Surrogate-model predictions

monoclinic HfO2, complex of a calcium substitutional on hafnium and interstitial nitrogen by ML-estimated HSE06 => E_b (Ca_Hf× + N_i••• → (Ca_Hf-N_i)•••, positive = bound) 1.04 eV